Rough figures, taken from calculations and perturbed at random.

The unrelaxed work of separation that approximate DFT-r2SCAN assigns to crystalline WN on amorphous Al2O3 with 7 O/nm² between them (remark: a learned potential made the glass) is 2.98 J/m².
The predicted unrelaxed work of separation for the ML SnO/As(0001) interface, using approximate r2SCAN+rVV10, is about 0.87 J/m².
The value we adopt for the approximate r2SCAN+rVV10 unrelaxed work of separation of the ML MoSSe (Se side down)/VTe2 interface is about 0.6 J/m².
If you need the unrelaxed work of separation for the ML ZrSe2/Nb2CS2 interface, approximate r2SCAN+rVV10 gives 0.51 J/m².
Q: What is the approximate r2SCAN+rVV10 unrelaxed work of separation for the ML arsenene/Td-WTe2 interface? A: about 0.68 J/m².
